Calculated results with some random noise added

{"formula": "monoclinic HfO2", "case": "substitutional In on the Hf site next to an O-site vacancy", "xc": "approximate HSE06", "transition level ε(2-/3-) measured from the VBM [eV]": 5.62}